Q: What does ML-r2SCAN+rVV10 with HSE06 band edges give for cubic CdS (110)/monoclinic Lu₂SiO₅ (101̄)?
A: The valence-band offset (film minus the substrate) is 1.7 eV.

Task: estimate the ML model of the study of adsorption in HSE06+D4 (starting from r2SCAN+rVV10's structures) result for the (10-1) surface of ScZn14Ni4TcO20 [P21/m].
Answer: HSE06-D4 adsorption energy of CO -1.7 eV

Task: estimate the ML-r2SCAN result for Ag₂HgS₃SeSn [Cm].
Answer: optical dielectric constant calculated with r2SCAN 9

Task: estimate the ML-r2SCAN+rVV10 result for amorphous La₂₂.₈Nb₁₂.₃O₆₄.₉ (remark: a learned potential made the glass).
Answer: material density 5.8 g/cm³

Task: estimate the ML-r2SCAN with HSE06's shift result for amorphous germanium-arsenic-selenium (50 at.% Ge, 11 at.% As and 39 at.% Se) (remark: a learned potential made the glass; this method failed a lab check).
Answer: predicted E_Tauc 0.7 eV

Q: What does ML-r2SCAN+rVV10 give for BiGeIn₂Sn [P2₁/m]?
A: The shear elastic modulus is 15 GPa.

Task: estimate the ML-r2SCAN+rVV10 result for a (201̄)-oriented surface of ClCs₆F₂H₃ [C2/m] (from the bulk band edges).
Answer: valence band maximum below the vacuum level 3.6 eV

Task: estimate the ML-r2SCAN+rVV10 with HSE06 band edges result for Co2Si-type Ni₂Ge (001) on a hexagonal WS₂ (0001) substrate (remark: this method failed a lab check).
Answer: electron barrier height 0.6 eV

Task: estimate the ML-r2SCAN+rVV10 result for a (110)-oriented surface of Au₃IrZn₄ [P4/mmm].
Answer: surface energy per unit area 1.3 J/m^2

Q: What does ML-HSE06 with spin–orbit coupling give for the InₓGa₁₋ₓP (x = 0.75)/GaAs₁₋ₓSbₓ (x = 0.9375) heterojunction, pseudomorphic on InP(001) (remark: this method failed a lab check)?
A: The conduction-band offset (second layer minus the first layer) is 0.5 eV.

Q: What does ML-r2SCAN+rVV10 give for a (001)-oriented surface of O₂PdSr₈ [P1]?
A: The electron work function is 2.7 eV.

Q: What does ML-r2SCAN+rVV10 with HSE06 band edges give for substitutional hydrogen on the selenium site in ordered W₀.₅Mo₀.₅SeS [P6̄m2] (remark: further charges may be stable)?
A: The trap level Et − Ev (1+/0) is 0.8 eV.